Rough figures, taken from calculations and perturbed at random

approximate HSE gives a substitutional F impurity at the O site next to a substitutional F impurity at the O site in HfSiO4 (I4_1/amd) (remark: F_O–F_O(0) has rearranged away from the named sites; the host may rearrange around F_O–F_O(0)) an association energy for neutral pair from neutral constituents (> 0 is attractive) of 2.79 eV.
approximate HSE predicts that Si on Ga's site next to interstitial H in InGaZnO4 (P2/m) (an ordered alloy) has an association energy for E_F = E_v + E_g/2 (> 0 is attractive) of -0.45 eV.
approximate HSE predicts that a substitutional N impurity at the O site next to a substitutional Ca impurity at the Hf site in monoclinic HfO2 (P2_1/c) (remark: the host may rearrange around Ca_Hf(0); the host may rearrange around N_O(+3)) has an association energy for Ca_{Hf} (q = 0) + N_{O} (q = +3) → (Ca_{Hf}–N_{O}) (q = +3) (> 0 is attractive) of 2.66 eV.
approximate HSE predicts that a substitutional Li impurity at the Zn site next to a substitutional In impurity at the Zn site in ZnO (remark: Li_Zn probably holds its hole too weakly here) has an association energy for n-type limit, E_F = E_c (> 0 is attractive) of 0.38 eV.
approximate HSE gives a substitutional Si impurity at the Zr site next to a substitutional La impurity at the Zr site in monoclinic ZrO2 (P2_1/c) an association energy for neutral pair from neutral constituents (> 0 is attractive) of 0.92 eV.
approximate HSE predicts that an interstitial H atom next to a substitutional Ti impurity at the Si site in β-Si3N4 has an association energy for Ti_{Si} (q = 0) + H_{i} (q = +1) → (Ti_{Si}–H_{i}) (q = +1) (> 0 is attractive) of 0.33 eV.
approximate HSE gives Al on Ge's site next to interstitial F in diamond-cubic Ge (Fd-3m) an association energy for Al_{Ge} (q = -1) + F_{i} (q = -1) → (Al_{Ge}–F_{i}) (q = -2) (> 0 is attractive) of 0.71 eV.
approximate HSE predicts that N on O's site next to a vacancy of O in rhombohedral LaAlO3 (R-3c) has an association energy for n-type limit, E_F = E_c (> 0 is attractive) of -0.07 eV.
approximate HSE predicts that a substitutional Sc impurity at the Si site next to a substitutional P impurity at the Si site in 4H-SiC has an association energy for p-type limit, E_F = E_v (> 0 is attractive) of 0.2 eV.
approximate HSE gives a substitutional N impurity at the O site next to a substitutional F impurity at the O site in MgO an association energy for F_{O} (q = +1) + N_{O} (q = +1) → (F_{O}–N_{O}) (q = +2) (> 0 is attractive) of -0.38 eV.
approximate HSE predicts that a substitutional Zr impurity at the Ga site next to a substitutional S impurity at the O site in β-Ga2O3 has an association energy for n-type limit, E_F = E_c (> 0 is attractive) of -0.63 eV.
approximate HSE predicts that F on O's site next to interstitial H in rutile GeO2 (P42/mnm) has an association energy for neutral pair from neutral constituents (> 0 is attractive) of -0.54 eV.